# Estimates from a network trained on simulations

Calculations on Hf3Mg16Ti21O8 (R3m) with ML-r2SCAN, quasi-harmonic to first order yield a r2SCAN-calculated average linear thermal expansivity at T = 300 K of 10.2 ppm/°C.

Calculations on Ba2Nb2O5 (P4/nmm, #129) with ML-r2SCAN, quasi-harmonic to first order yield a r2SCAN-calculated average linear thermal expansivity at T = 300 K of 8.4 ppm/°C.

With ML-r2SCAN, quasi-harmonic to first order, we obtain for TiSi3Ru3Se3 (Pnma) a r2SCAN-calculated average linear thermal expansivity at T = 300 K of 7.5 ppm/°C.

Calculations on ScTiCrGa (F-43m, #216) with ML-r2SCAN, quasi-harmonic to first order yield a r2SCAN-calculated average linear thermal expansivity at T = 300 K of 12.4 ppm/°C.

With ML-r2SCAN, quasi-harmonic to first order, we obtain for Ir5Zn3Ge2 (Cmcm, #63) a r2SCAN-calculated average linear thermal expansivity at T = 300 K of 9.7 ppm/°C.

With ML-r2SCAN, quasi-harmonic to first order, we obtain for LaCoSi2 (Cmcm, #63) a r2SCAN-calculated average linear thermal expansivity at T = 300 K of 9.8 ppm/°C.

With ML-r2SCAN, quasi-harmonic to first order, we obtain for Cr3B2 (Pnma, #62) a r2SCAN-calculated average linear thermal expansivity at T = 300 K of 6.4 ppm/°C.

Calculations on SnN3 (Imma) with ML-DFT (r2SCAN) yield an orientation-averaged linear expansion coefficient α(300 K) of 18.0 ppm/°C.